| formula | method | remark | result |
|---|---|---|---|
| amorphous LaSiSrON (21 at.% La, 16.8 at.% Si, 1.2 at.% Sr, 50.7 at.% O and 10.4 at.% N) | ML-r2SCAN | a learned potential made the glass | estimated electronic gap counting tail states 3.47 eV |
| amorphous silicon yttrium oxide (Si$_{0.93}$Y$_{0.07}$O$_{1.965}$) | ML-HSE06 | a learned potential made the glass | estimated electronic gap counting tail states 6.26 eV |
| amorphous Te-Ga (42 at.% Ga, balance Te) | ML-HSE06 | a learned potential made the glass | estimated gap without tail states 1.75 eV |
| amorphous Te-Ge-Ga-Se-As (24 at.% Ge, 15 at.% Ga, 15 at.% Se and 7 at.% As, balance Te) | ML-r2SCAN+D3 | a learned potential made the glass | estimated gap without tail states 1.18 eV |